Approximate values: calculated results with some random noise added.

Approximate PBE0 predicts the complex binding energy ((F(O)-N(O))^•• from F(O)^• + N(O)^•, isolated defects minus complex) for nitrogen substituting for oxygen complexed with fluorine substituting for oxygen in bixbyite In2O3 to be about -0.3 eV.
For an interstitial hydrogen atom complexed with an interstitial hydrogen atom in alpha-Al2O3 (R-3c), the complex binding energy ((H(i)-H(i))′′ from H(i)′ + H(i)′, isolated defects minus complex) at the approximate PBE0 level of theory is about -0.16 eV.
For an interstitial copper atom complexed with carbon substituting for oxygen in m-HfO2 (remark: C_O–Cu_i(+5) may not be converged; a level of C_O–Cu_i may be missing), approximate HSE06 gives the complex binding energy ((C(O)-Cu(i))^••••• from C(O)^•••• + Cu(i)^•, isolated defects minus complex) as 0.35 eV.
The complex binding energy (Fermi energy at the conduction band edge, isolated defects minus complex) obtained with approximate HSE06 for a boron vacancy defect complexed with carbon substituting for boron in zinc-blende BN (remark: v_B(-3) may not be converged) is 1.45 eV.
Next is a substitutional magnesium atom complexed with a substitutional beryllium atom in cubic diamond (C), where approximate HSE06 puts the complex binding energy (Fermi energy at the valence band edge, isolated defects minus complex) at 5.33 eV.
The approximate HSE06 value of the complex binding energy ((C(O)-Cu(i))^•••• from C(O)^••• + Cu(i)^•, isolated defects minus complex) for an interstitial copper atom complexed with carbon substituting for oxygen in m-HfO2 (remark: the host may rearrange around C_O–Cu_i(+4); a level of C_O–Cu_i may be missing) is about 0.39 eV.
Density functional theory with approximate PBE0 puts the complex binding energy ((Ca(Ga)-Vac(Ga))′′′ from Ca(Ga)′ + Vac(Ga)′′, isolated defects minus complex) for a gallium vacancy defect complexed with calcium substituting for gallium in beta-Ga2O3 (remark: Ca_Ga–v_Ga(-3) may not be converged; Ca_Ga–v_Ga can rearrange into a lower defect; the host may rearrange around v_Ga(-2); v_Ga can rearrange into a lower defect) at -0.24 eV.
Approximate r2SCAN complex binding energy ((Sn(Si)-Li(i))^• from Sn(Si)^× + Li(i)^•, isolated defects minus complex) for an interstitial lithium atom complexed with tin substituting for silicon in α-quartz SiO2 (P3221): -0.02 eV.
With the approximate HSE06 functional, the complex binding energy (Fermi energy at the conduction band edge, isolated defects minus complex) for Se on S's site next to interstitial H in 2H-MoS2 (P63/mmc) works out to 0.12 eV.
For the complex binding energy ((C(O)-Li(i))^•••• from C(O)^••• + Li(i)^•, isolated defects minus complex) of C on O's site next to interstitial Li in beta-Ga2O3 (C2/m) (remark: the host may rearrange around C_O–Li_i(+4)), approximate PBE0 yields about -0.88 eV.
Property: complex binding energy ((Sn(In)-O(i))′ from Sn(In)^• + O(i)′′, isolated defects minus complex); system: an oxygen interstitial complexed with tin substituting for indium in monoclinic indium gallium zinc oxide (InGaZnO4) (P2/m, alloy with ordered site occupancy) (remark: Sn_In–O_i(-1) is lower with its parts further apart); approximate HSE06 value: -0.14 eV.
System: C on O's site next to Mo on In's site in bixbyite In2O3 (Ia-3) (remark: C_O–Mo_In(+6) has rearranged away from the named sites; C_O–Mo_In(+6) may not be converged; the host may rearrange around C_O–Mo_In(+6); the host may rearrange around C_O(+4); a level of C_O–Mo_In may be missing); functional: approximate HSE06; complex binding energy ((C(O)-Mo(In))^•••••• from C(O)^•••• + Mo(In)^••, isolated defects minus complex): about -3.08 eV.
[approximate PBE0] The complex binding energy ((Vac(Be)-H(i))^• from Vac(Be)^× + H(i)^•, isolated defects minus complex) for a vacancy of Be next to interstitial H in wurtzite BeO (P63mc) is 2.06 eV.
For an aluminum vacancy defect complexed with zinc substituting for aluminum in alpha-Al2O3 (remark: Zn_Al–v_Al(0) can rearrange into a lower defect; Zn_Al–v_Al can rearrange into a lower defect; the host may rearrange around v_Al(+1); v_Al can rearrange into a lower defect), the approximate r2SCAN complex binding energy ((Zn(Al)-Vac(Al))^× from Zn(Al)′ + Vac(Al)^•, isolated defects minus complex) is about 1.0 eV.
Note on an oxygen vacancy defect complexed with indium substituting for hafnium in m-HfO2: complex binding energy ((In(Hf)-Vac(O))′′ from In(Hf)′ + Vac(O)′, isolated defects minus complex) with approximate r2SCAN is about 2.0 eV.
Going by approximate r2SCAN, the complex binding energy ((Cl(S)-Re(W))^• from Cl(S)^• + Re(W)^×, isolated defects minus complex) for rhenium substituting for tungsten complexed with chlorine substituting for sulfur in 2H-WS2 (remark: the donor level of Re_W is probably too deep) should be about 0.04 eV.
Note that the approximate PBE0 complex binding energy ((Mg(Hf)-Vac(O))′′ from Mg(Hf)′′ + Vac(O)^×, isolated defects minus complex) for an oxygen vacancy defect complexed with magnesium substituting for hafnium in ferroelectric orthorhombic HfO2 is 0.51 eV.
